Machine-learning estimates, not calculations

ML-predicted r2SCAN+rVV10 predicts that Fm-3m Ag(110) on Pnnm InS(100) (remark: this method failed a lab check: work of separation) has a work of separation of 0.64 J/m². ML-predicted r2SCAN+rVV10 gives Pnma PdGe(011) on Pnma Ru2Si(100) a work of separation of 3.43 J/m². ML-predicted r2SCAN+rVV10 gives monoclinic TaSb2 (10-1) with a hexagonal close-packed Os (0001) overlayer a work of separation of 2.5 J/m². ML-predicted r2SCAN+rVV10 gives F-43m NiMnSb(110) on Cmcm BaCu4S3(021) (remark: this method failed a lab check: work of separation) a work of separation of 1.43 J/m².